Surrogate-model predictions

ML-estimated HSE06 predicts that Cu on Si's site next to interstitial Cu in low quartz (SiO2) has a binding energy evaluated at mid-gap of 3.52 eV. estimated r2SCAN predicts that Co migration by the interstitial mechanism in Si (Fd-3m) (diamond-cubic, charge +2) has a long-range migration barrier of 0.61 eV.